Estimates, from a fitted model

# ML-estimated energy gap [eV]
tetragonal CuSe₀.₁₉BiS₀.₈₁O [P4/nmm] is 1.01
Sb₁.₈Y₀.₂Te₃ is 0.33
KGe₂N₃ is 3.29
Co₁.₃Zn₀.₇CuS₃.₅ is 0.57
Li₀.₉₇Ag₀.₀₃AlSe₂ is 4.04
Li₂MgSiSe₄ is 3.32
BiI₀.₅₃Br₀.₄₇O is 1.84
Cs2FeP1.8As0.2O7 is 3.19
Ba₃Al₃As₄.₄P₀.₆ is 1.33
CsPbBr₀.₅Cl₂.₅ is 2.84
AlS is 2.64
MgCu₂SnSe₄ is 1.18
Mo₀.₂F₀.₈ is 2.31
Rb₂PdS₂ is 1.79
In0.26Ga1.74O3 is 4.52
ErNb₄S₈ is 0.54